Surrogate-model predictions

ML-estimated r2SCAN+rVV10 run on F4̄3m TiPtGe(110)/I4̄2d CuInSe₂(110) interface finished: ideal work of separation (W_sep) = 2 J/m^2
ML-estimated r2SCAN+rVV10 run on P4₂/nmc HfO₂(101)/Fm3̄m CoO(100) interface finished: ideal work of separation (W_sep) = 1.4 J/m^2